Surrogate-model predictions

[estimated r2SCAN+rVV10] monoclinic Cu6Sn5 (110)/cubic Ge (100) interface (remark: this method failed a lab check: work of separation): work of separation = 1.52 J/m^2
[estimated r2SCAN+rVV10] rhombohedral BiI3 (01-12)/rhombohedral KNdS2 (0001) interface: work of separation = 0.35 J/m^2
[estimated r2SCAN+rVV10] I-4 Ni3P(110) on I4/mmm MoSi2(101): work of separation = 3.25 J/m^2
[estimated r2SCAN+rVV10] TiN (001)/rhombohedral perovskite-type LaAlO3 (10−14) (remark: this method failed a lab check: a work of adhesion's change between two substrates): work of separation = 1.25 J/m^2